# Output of a DFT surrogate for materials that may not exist

Compound & Symmetry & Functional & Result \\
\hline
Co2HfGe & Fm-3m & ML-r2SCAN meta-GGA & Drude plasma frequency 3.19 eV \\
Sr$_{6}$La$_{2}$Mg$_{3}$Sc$_{9}$ & No. 93 & ML-r2SCAN meta-GGA & Drude plasma frequency calculated with r2SCAN 1.35 eV \\
LaY3Hf2Sc8Rh6 & C2/m & ML-r2SCAN meta-GGA & Drude plasma frequency 2.04 eV \\
AuAs$_{3}$ & No. 122 & ML-r2SCAN meta-GGA & Drude plasma frequency 3.37 eV \\
Sb$_{3}$SiS$_{4}$ & No. 121 & ML-r2SCAN meta-GGA & Drude plasma frequency calculated with r2SCAN 2.83 eV \\
Cu$_{2}$TaF$_{8}$ & No. 164 & ML-r2SCAN, from the Fermi surface & mean plasma frequency 1.02 eV \\
Ba$_{2}$AgMn$_{3}$Al$_{4}$ & No. 115 & ML-r2SCAN meta-GGA & Drude plasma frequency 2.31 eV \\
LaMgGe$_{2}$ & No. 62 & ML-r2SCAN meta-GGA & Drude plasma frequency calculated with r2SCAN 2.63 eV \\
NbPt$_{9}$In$_{2}$ & No. 123 & ML-r2SCAN meta-GGA & Drude plasma frequency 2.85 eV \\
Mg$_{6}$Ni$_{16}$Si$_{7}$ & No. 225 & ML-r2SCAN+rVV10 & Drude plasma frequency 2.72 eV \\
Cu11ZnGa4 & Cm & ML-r2SCAN meta-GGA & Drude plasma frequency 7.56 eV \\
Sc2VIr5Si2 & P4/mbm & ML-r2SCAN meta-GGA & Drude plasma frequency 3.12 eV \\
Sn$_{2}$Pt$_{3}$ & No. 60 & ML-r2SCAN, from the Fermi surface & mean plasma frequency 4.16 eV \\
Ba3Sr2In10Sn10 & P1 & ML-r2SCAN meta-GGA & Drude plasma frequency 2.08 eV \\
Nb$_{5}$Ir$_{4}$Au & No. 123 & ML-r2SCAN meta-GGA & Drude plasma frequency 6.42 eV \\
ScNb$_{7}$Ga$_{7}$Ge$_{8}$Sb & No. 99 & ML-r2SCAN meta-GGA & Drude plasma frequency 2.47 eV \\